## ThSi (F-43m)
ML-DFT (r2SCAN) results
formation enthalpy: -0.48 eV/atom

## Ba2In2O5 (No. 15), (111)-oriented surface, from the bulk band edges
ML-DFT (r2SCAN) results
VBM depth below vacuum: 4.14 eV

## ZrAl3 deposited on c-BN(110)
ML-DFT (r2SCAN) results
specific interface energy γi: 3.34 J m⁻²

## a-Li-Bi-B-O (cation ratio Li:Bi:B = 80:14:6)
ML-r2SCAN+rVV10 results
remark: a learned potential made the glass
Young's modulus E: 58 GPa

## TiNb2B6 (Cmmm)
ML-DFT (r2SCAN) results
intrinsic resistivity at 300 K: 9.6 micro-ohm cm

## InP/In0.875Ga0.125As0.4375P0.5625 on AlAs0.25Sb0.75(001)
ML-HSE06 + spin-orbit coupling results
remark: this method failed a lab check
valence band lineup (InP measured from In0.875Ga0.125As0.4375P0.5625): -0.17 eV

## Ti6AsO12 (No. 146)
ML-r2SCAN+rVV10 results
formation enthalpy: -3.03 eV/atom

## TlGd(SeO4)2 (No. 164)
ML-DFT (r2SCAN) results
κL (avg., isotopically pure, 300 K, r2SCAN-BTE): 0.71 W/m·K

## Fm-3m HfC(100) on C2/m TaAs2(10-1), fit 4
ML-r2SCAN+rVV10 results
remark: this method failed a lab check
work per unit area to separate the interface into two free surfaces: 1.16 J m⁻²

## InBO2 (No. 122)
ML-DFT (r2SCAN) results
electronic contribution to the dielectric constant: 6.29

## ScAsTe (No. 62), temperature: 300
ML-DFT (r2SCAN) results
κL (avg., isotopically pure, 300 K, r2SCAN-BTE): 4.6 W/m·K

## GeO2 (Pbcn), (010) surface, from the bulk band edges
ML-DFT (r2SCAN) results
VBM depth below vacuum: 8.32 eV

## amorphous Si86La14 oxide
ML-DFT (r2SCAN) results
remark: a learned potential made the glass
ΔEf: -3.03 eV/atom

## Ag6Zn2Ga3 (R-3m)
ML-DFT (r2SCAN) results
plasma frequency: 7.30 eV

## ordered MgTe0.75Se0.25 (No. 187)
ML-DFT (r2SCAN) results
hole eff. mass: 0.75 mₑ

## YIr2 deposited on O-terminated diamond(110)
ML-DFT (r2SCAN) results
specific interface energy γi: -0.19 J m⁻²

## NaMgAs (C2)
ML-r2SCAN+rVV10 results
compression modulus: 37.9 GPa

## amorphous Hf52Zr33Al15 oxide
ML-r2SCAN+rVV10 results
remark: a learned potential made the glass
Young's modulus E: 147 GPa

## CaAl2Se4 (No. 82)
ML-DFT (r2SCAN) results
modulus of rigidity: 11.8 GPa

## Au(111) on YSi(010) (CrB structure)
ML-r2SCAN+rVV10 results
remark: this method failed a lab check
reversible work per unit area to separate the interface into two free surfaces: 2.49 J m⁻²

## Sr3W in contact with a-SiO2
ML-DFT (r2SCAN) results
remark: a learned potential made the glass
unrelaxed work of separation: 2.99 J m⁻²

## amorphous lanthanum zirconium hafnium silicon oxide (La0.57Zr0.27Hf0.1Si0.06O1.715)
ML-DFT (r2SCAN) results
remark: a learned potential made the glass
DC dielectric constant: 23.5

## amorphous Hf42Al30Fe21Zr7 oxide
ML-r2SCAN with HSE06's shift results
remark: a learned potential made the glass; this method failed a lab check
estimated Tauc gap: 4.43 eV

## P212121 GeF2(101) on Pnma SrHfO3(101), fit 2
ML-r2SCAN+rVV10 with HSE06 band edges results
valence band lineup (GeF2 measured from SrHfO3): 0.66 eV

## Ag0.5K0.5NbO3/AgNbO3, coherently strained to (001)-oriented SrTiO3
an ML model of a dielectric-dependent hybrid + spin-orbit coupling results
remark: this method failed a lab check
valence band lineup (K0.5Ag0.5NbO3 measured from AgNbO3): -0.35 eV

## PdS (No. 84), Cl(S) center, defect formation energy minimized over growth conditions
ML-r2SCAN with HSE06 band edges results
remark: further charges may be stable
formation energy with the Fermi level at midgap: 0.12 eV

## CdSnAs2(110) [I-42d] on LaTaO4(100) [P21/c]
ML-r2SCAN+rVV10 with HSE06 band edges results
valence band lineup (CdSnAs2 measured from LaTaO4): 3.39 eV

## HfTaC2 (No. 123), (110)-oriented surface
ML-r2SCAN+rVV10 results
electron work function: 3.50 eV

## Pa3S (I-4), (110) surface
an ML model of the study of adsorption in HSE06+D4 (starting from r2SCAN's structures) results
HSE06-D4 Ead of O: -2.72 eV

## Ca4Ti3O10 (No. 61)
ML-DFT (r2SCAN) results
remark: without LO-TO splitting
highest-frequency Γ mode without LO–TO splitting: 822 cm^-1

## Pt3B8S14 (No. 147)
ML-r2SCAN+rVV10 results
modulus of rigidity: 27.6 GPa

## ordered W1.5Mo1.5B2 (No. 38)
ML-DFT (r2SCAN) results
intrinsic resistivity at 300 K: 23.3 micro-ohm cm